Note: every value here is a machine-learned estimate of the named method's result; none was calculated or measured. Some random noise has been added.

Using surrogate HSE, we find that the binding energy (positive if they attract) (between neutral defects) for the vacancy-ruthenium pair (V(As)–Ruᵢ) in AlAs is about 3.1 eV.
Going by surrogate HSE, the binding energy (positive if they attract) (between neutral defects) for N on P's site next to interstitial Fe in zinc-blende InP (F-43m) should be 0.8 eV.
Q: What is the surrogate HSE Eb (energy released on pairing) for neutral pair from neutral constituents for a boron atom occupying an indium lattice site next to an iron atom occupying an indium lattice site in CuAu-I ordered InGaAs2 (P-4m2, compositionally ordered alloy)? A: about 0.0 eV.
In surrogate HSE, the pair binding energy for neutral defects (energy released on pairing) associated with Cd on Al's site next to interstitial Na in α-Al2O3 (R-3c) is 6.58 eV.
According to surrogate HSE, the pair binding energy (isolated defects minus complex) for neutral defects for the F–P complex (FO–PO) in Si2N2O (Cmc21, orthorhombic) equals 3.7 eV.
In this work, the binding energy of the complex for neutral pair from neutral constituents (positive = bound) for the Fe–S complex (Fe_i–S_O) in anatase TiO2 (No. 141) at the surrogate HSE level is 0.3 eV.
Property: pair binding energy; system: the first-neighbour pair formed by the As_S substitutional defect and the F_S substitutional defect in 1L WS2 (remark: all defects neutral); surrogate HSE value: 2.0 eV.
